# Learned estimates of DFT results

Calculations on an orthorhombic CaZrO₃(010)/rhombohedral Al₄C₃(0001) stack with ML-r2SCAN+rVV10 with HSE06 band edges yield a ΔE_c (CaZrO₃ relative to Al₄C₃) of 0.67 eV.
With ML-r2SCAN+rVV10 with HSE06 band edges, we obtain for R-3m CsICl2(10-11) on R-3m RbSmS2(10-11), fit 2 (remark: 4f levels left out) a ΔE_c (CsICl₂ relative to RbSmS₂) of -0.67 eV.
With ML-r2SCAN+rVV10 with HSE06 band edges, we obtain for a layered LiNbO₂(0001)/cubic Na₂Se(110) stack a ΔE_c (LiNbO₂ relative to Na₂Se) of 1.64 eV.
Calculations on Fm-3m Rb2Se(111) on C2/c SrAl4O7(100) with ML-r2SCAN+rVV10 with HSE06 band edges yield a ΔE_c (Rb₂Se relative to SrAl₄O₇) of -0.54 eV.
With ML-r2SCAN+rVV10 with HSE06 band edges, we obtain for a rhombohedral Ga₂O₃(011̄2)/cubic CeO₂(110) stack a ΔE_c (Ga₂O₃ relative to CeO₂) of 1.14 eV.
With ML-r2SCAN+rVV10 with HSE06 band edges, we obtain for a wolframite-type ZnWO₄(010)/trigonal BaMg₂Sb₂(0001) stack, fit 2 a ΔE_c (ZnWO₄ relative to BaMg₂Sb₂) of -0.66 eV.
Calculations on a tetragonal ScVO₄(100)/rhombohedral NaNO₃(0001) stack with ML-r2SCAN+rVV10 with HSE06 band edges yield a ΔE_c (ScVO₄ relative to NaNO₃) of -1.06 eV.
With ML-r2SCAN+rVV10 with HSE06 band edges, we obtain for a monoclinic CaTiSiO₅(100)/trigonal SiO₂(101̄0) stack a ΔE_c (CaTiSiO₅ relative to SiO₂) of -2.56 eV.
With ML-r2SCAN+rVV10 with HSE06 band edges, we obtain for a tetragonal Cu₂CdSnS₄(001)/tetragonal AlGaAs₂(112) [zincblende (110)] stack a ΔE_c (Cu₂CdSnS₄ relative to AlGaAs₂) of -0.60 eV.
With ML-r2SCAN+rVV10 with HSE06 band edges, we obtain for a tetragonal AlGaAs₂(112) [zincblende (110)]/cubic AlAs(100) stack a ΔE_c (AlGaAs₂ relative to AlAs) of 0.03 eV.
With ML-r2SCAN+rVV10 with HSE06 band edges, we obtain for a tetragonal CdSnAs₂(110)/rhombohedral Al₂O₃(0001) stack a ΔE_c (CdSnAs₂ relative to Al₂O₃) of -4.99 eV.
With ML-r2SCAN+rVV10 with HSE06 band edges, we obtain for a ReO3-type ScF₃(110)/monoclinic Y₂GeO₅(110) stack a ΔE_c (ScF₃ relative to Y₂GeO₅) of 0.01 eV.
With ML-r2SCAN+rVV10 with HSE06 band edges, we obtain for a tetragonal LaOF(100)/trigonal Cs₂PtC₂(112̄0) stack a ΔE_c (LaOF relative to Cs₂PtC₂) of 2.27 eV.
With ML-r2SCAN+rVV10 with HSE06 band edges, we obtain for a stannite-type Cu₂CdGeTe₄(110)/rhombohedral LaAlO₃(112̄0) stack a ΔE_c (Cu₂CdGeTe₄ relative to LaAlO₃) of -1.68 eV.
Calculations on a cubic GeTe(110)/m-LaVO₄(001) stack with ML-r2SCAN+rVV10 with HSE06 band edges yield a ΔE_c (GeTe relative to LaVO₄) of -0.50 eV.
Calculations on an orthorhombic P₂O₅(100)/orthorhombic SrH₂(100) stack with ML-r2SCAN+rVV10 with HSE06 band edges yield a ΔE_c (P₂O₅ relative to SrH₂) of -1.69 eV.
Calculations on Fm-3m ScN(100) on R-3m Sb2Te3(0001) with ML-r2SCAN+rVV10 with HSE06 band edges yield a ΔE_c (ScN relative to Sb₂Te₃) of 0.89 eV.
With ML-r2SCAN+rVV10 with HSE06 band edges, we obtain for a rhombohedral B(101̄1)/orthorhombic SrCaGe(001) stack a ΔE_c (B relative to SrCaGe) of 0.99 eV.
Calculations on a tetragonal AlInP₂(112) [zincblende (110)]/tetragonal BaTiO₃(100) stack, fit 3 with ML-r2SCAN+rVV10 with HSE06 band edges yield a ΔE_c (AlInP₂ relative to BaTiO₃) of 1.26 eV.
With ML-r2SCAN+rVV10 with HSE06 band edges, we obtain for a cubic BaF₂(111)/half-Heusler DyNiSb(110) stack (remark: 4f levels left out) a ΔE_c (BaF₂ relative to DyNiSb) of 1.68 eV.
With ML-r2SCAN+rVV10 with HSE06 band edges, we obtain for Fm-3m PbSe(111) on R-3 NaBiO3(0001) a ΔE_c (PbSe relative to NaBiO₃) of 0.83 eV.
With ML-r2SCAN+rVV10 with HSE06 band edges, we obtain for a cubic Na₂S(111)/orthorhombic AgCu₂PS₄(010) stack a ΔE_c (Na₂S relative to AgCu₂PS₄) of 1.49 eV.
Calculations on a tetragonal Zr₃GeO₈(001)/NdVO₄(010) (C2/c) stack with ML-r2SCAN+rVV10 with HSE06 band edges (remark: 4f levels left out) yield a ΔE_c (Zr₃GeO₈ relative to NdVO₄) of 1.11 eV.
Calculations on a cubic Rb₂S(111)/monoclinic HfO₂(101̄) stack with ML-r2SCAN+rVV10 with HSE06 band edges yield a ΔE_c (Rb₂S relative to HfO₂) of -0.52 eV.